Compound  Space group  System  Functional  Remark  Result
AgMg2GaTe4  I-42m  -  ML-r²SCAN  -  electronic dielectric constant 6.7
Zn3Pd9Si2As  P-3m1  -  ML-r²SCAN  -  estimated band gap 0.0 eV
Al0.4375Ga0.5625As/InP on GaAs(110)  -  -  ML-HSE06+SOC  this method failed a lab check  conduction band lineup (InP measured from Al0.4375Ga0.5625As) -0.5 eV
V2Co2Rh  No. 127  -  ML-r²SCAN  -  estimated band gap 0.0 eV
Zr0.62Si0.28Al0.1O1.95 glass  -  -  ML-r²SCAN+rVV10  a learned potential made the glass  formation energy -3.4 eV/atom
CuSi2BAs4  No. 82  (101)-oriented surface  ML-r²SCAN  -  ionization potential 4.9 eV
La2PdAl7  I41md  -  ML-r²SCAN  -  G-modulus 49 GPa
MgIn2GeN4  No. 7  (010)-oriented surface  an ML model of the study of adsorption in HSE06 (starting from r²SCAN's structures)  -  energy of oxygen adsorption with the Heyd–Scuseria–Ernzerhof (HSE06) functional 2.0 eV
Mg4SnN4  Pnma  -  ML-r²SCAN+rVV10  -  bulk modulus K 124 GPa
Ge2SbPS2  No. 156  -  ML-r²SCAN+rVV10  -  G-modulus 20 GPa
1L-BiOBr contacted by ZrTe2  -  -  ML-r²SCAN+rVV10 with HSE06 band edges  this method failed a lab check  n-type Schottky barrier 0.1 eV
Cs8AuTl5In6  No. 167  -  ML-r²SCAN+rVV10  -  G-modulus 7 GPa